Surrogate-model predictions

ML-predicted r2SCAN+rVV10 gives P63/mmc Ti2AlN(0001) on P4/mmm TiAl(101) a work of separation of 4.21 J/m².

ML-predicted r2SCAN+rVV10 predicts that a Pca21 Bi2MoO6 (110)/Fm-3m CaS (100) stack has a work of separation of 0.74 J/m².

ML-predicted r2SCAN+rVV10 predicts that a Pm-3m NdCd (100)/Pm-3m CuAu3 (110) stack has a work of separation of 3.35 J/m².

ML-predicted r2SCAN+rVV10 predicts that the Ru (0001)/zircon-structured YPO4 (100) interface (remark: this method failed a lab check: a work of adhesion's change between two substrates) has a work of separation of 0.94 J/m².

ML-predicted r2SCAN+rVV10 gives I4/mcm TiSb2(101) on F-43m ZnS(100) (remark: this method failed a lab check: work of separation) a work of separation of 0.87 J/m².

ML-predicted r2SCAN+rVV10 predicts that a Fm-3m Ni (110)/Cmcm InI (010) stack (remark: this method failed a lab check: work of separation) has a work of separation of 1.72 J/m².

ML-predicted r2SCAN+rVV10 predicts that P6/mmm FeSn(10-10) on Cmcm VB(010) has a work of separation of 3.35 J/m².

ML-predicted r2SCAN+rVV10 predicts that a R-3m B (01-12)/R-3m NaHF2 (01-12) stack has a work of separation of 1.11 J/m².